Task: estimate the ML-r2SCAN+rVV10 result for amorphous Sr46Sn28P26 oxide (remark: a learned potential made the glass).
Answer: modulus of elasticity in tension 61 GPa

Task: estimate the ML-r2SCAN+rVV10 result for amorphous In58Si29S13 oxide (remark: a learned potential made the glass).
Answer: modulus of elasticity in tension 82 GPa

Task: estimate the ML-r2SCAN+rVV10 result for amorphous B61H39 at 2.347 g/cm³ (remark: a learned potential made the glass).
Answer: modulus of elasticity in tension 350 GPa

Task: estimate the ML-r2SCAN+rVV10 result for non-crystalline Si₀.₅₉B₀.₂₇Zr₀.₁Al₀.₀₄O₁.₈₅ (remark: a learned potential made the glass).
Answer: modulus of elasticity in tension 54 GPa

Q: What does ML-r2SCAN+rVV10 give for non-crystalline In₀.₆₁Sn₀.₂₅Al₀.₁₄O₁.₆₃ (remark: a learned potential made the glass)?
A: The modulus of elasticity in tension is 117 GPa.

Q: What does ML-r2SCAN+rVV10 give for non-crystalline Ge₀.₃₄Te₀.₂₈Se₀.₂₁Si₀.₁₇ (remark: a learned potential made the glass)?
A: The modulus of elasticity in tension is 29.0 GPa.

Task: estimate the ML-r2SCAN+rVV10 result for non-crystalline S₀.₅₂Se₀.₄₅Ge₀.₀₃ (remark: a learned potential made the glass).
Answer: modulus of elasticity in tension 10.6 GPa

Task: estimate the ML-r2SCAN+rVV10 result for amorphous Y50Sc50 oxide (remark: a learned potential made the glass).
Answer: modulus of elasticity in tension 124 GPa

Task: estimate the ML-r2SCAN+rVV10 result for amorphous P88W12 oxynitride with 49% N (remark: a learned potential made the glass).
Answer: modulus of elasticity in tension 119 GPa

Q: What does ML-r2SCAN+rVV10 give for amorphous Zr54N46 oxide (remark: a learned potential made the glass)?
A: The modulus of elasticity in tension is 83 GPa.

Q: What does ML-r2SCAN+rVV10 give for amorphous Zn32Sn32In22Ga14 oxide (remark: a learned potential made the glass)?
A: The modulus of elasticity in tension is 113 GPa.

Task: estimate the ML-r2SCAN+rVV10 result for non-crystalline Hf₀.₃₈In₀.₃₁Se₀.₃₁ (remark: a learned potential made the glass).
Answer: modulus of elasticity in tension 62 GPa

Task: estimate the ML-DFT (r2SCAN) result for a-Co₀.₅Fe₀.₂₄B₀.₂₃Ta₀.₀₃ (remark: a learned potential made the glass; the modulus is about 15% above a fully relaxed glass's).
Answer: modulus of elasticity in tension 189 GPa

Q: What does ML-r2SCAN+rVV10 give for amorphous Sb5Te51S44 (remark: a learned potential made the glass)?
A: The modulus of elasticity in tension is 17.2 GPa.

Task: estimate the ML-r2SCAN+rVV10 result for non-crystalline aluminum strontium silicon oxynitride (Sr/(Al+Sr+Si) = 0.29, Si/(Al+Sr+Si) = 0.11, N/(N+O) = 0.47) (remark: a learned potential made the glass).
Answer: modulus of elasticity in tension 121 GPa

Task: estimate the ML-r2SCAN+rVV10 result for non-crystalline Si₀.₄₃Sr₀.₃₂Al₀.₂₅O₁.₅₅ (remark: a learned potential made the glass).
Answer: modulus of elasticity in tension 70 GPa

Q: What does ML-r2SCAN+rVV10 give for non-crystalline Si-B (11 at.% B, balance Si, 2.456 g/cc) (remark: a learned potential made the glass)?
A: The modulus of elasticity in tension is 128 GPa.

Q: What does ML-r2SCAN+rVV10 give for non-crystalline Te₀.₆₁Sb₀.₃₁Ge₀.₀₈ (remark: a learned potential made the glass)?
A: The modulus of elasticity in tension is 20.9 GPa.

Q: What does ML-r2SCAN+rVV10 give for amorphous La72Si16Bi12 oxide (remark: a learned potential made the glass)?
A: The modulus of elasticity in tension is 72 GPa.

Task: estimate the ML-r2SCAN+rVV10 result for non-crystalline Hf₀.₄₃Ta₀.₂₈Si₀.₁₆P₀.₁₃O₂.₂₁ (remark: a learned potential made the glass).
Answer: modulus of elasticity in tension 92 GPa

Q: What does ML-r2SCAN+rVV10 give for amorphous Si52La48 oxide (remark: a learned potential made the glass)?
A: The modulus of elasticity in tension is 76 GPa.

Task: estimate the ML-r2SCAN+rVV10 result for amorphous La77Al23 oxide (remark: a learned potential made the glass).
Answer: modulus of elasticity in tension 83 GPa

Q: What does ML-DFT (r2SCAN) give for a-Ta-Ni (30 at.% Ni, balance Ta) (remark: a learned potential made the glass; the modulus is about 15% above a fully relaxed glass's)?
A: The modulus of elasticity in tension is 143 GPa.

Q: What does ML-DFT (r2SCAN) give for a-Mo₀.₅₅Co₀.₄₅ (remark: a learned potential made the glass; the modulus is about 15% above a fully relaxed glass's)?
A: The modulus of elasticity in tension is 170 GPa.

Task: estimate the ML-DFT (r2SCAN) result for a-Co₀.₆₅Fe₀.₂₂Nb₀.₁₃ (remark: a learned potential made the glass; the modulus is about 15% above a fully relaxed glass's).
Answer: modulus of elasticity in tension 159 GPa

Q: What does ML-DFT (r2SCAN) give for a-Mn₀.₇₆Si₀.₁₂Na₀.₁₂ (remark: a learned potential made the glass; the modulus is about 15% above a fully relaxed glass's)?
A: The modulus of elasticity in tension is 74 GPa.

Task: estimate the ML-r2SCAN+rVV10 result for non-crystalline germanium aluminum oxynitride (Al/(Ge+Al) = 0.27, N/(N+O) = 0.77) (remark: a learned potential made the glass).
Answer: modulus of elasticity in tension 142 GPa

Task: estimate the ML-r2SCAN+rVV10 result for non-crystalline Ge₀.₄₂Si₀.₃₆Hf₀.₂₂Ox (remark: a learned potential made the glass).
Answer: modulus of elasticity in tension 64 GPa

Q: What does ML-r2SCAN+rVV10 give for amorphous Te52Se48 (remark: a learned potential made the glass)?
A: The modulus of elasticity in tension is 16.6 GPa.

Task: estimate the ML-r2SCAN+rVV10 result for non-crystalline Ge₀.₇₇Nb₀.₁₄La₀.₀₅Si₀.₀₄O₂.₀₄ (remark: a learned potential made the glass).
Answer: modulus of elasticity in tension 49.2 GPa

Q: What does ML-r2SCAN+rVV10 give for non-crystalline Te₀.₆₉Sb₀.₂Ga₀.₁₁ (remark: a learned potential made the glass)?
A: The modulus of elasticity in tension is 21.6 GPa.

Q: What does ML-DFT (r2SCAN) give for amorphous Ti80B18Al2 (remark: a learned potential made the glass; the modulus is about 15% above a fully relaxed glass's)?
A: The modulus of elasticity in tension is 119 GPa.